Estimates from a network trained on simulations for real and hypothetical materials (not simulated directly).

[ML-r²SCAN with HSE06 band edges] YRh5 on Si(111), with segregated Bi (remark: this method failed a lab check): Ec − EF at the interface = 0.48 eV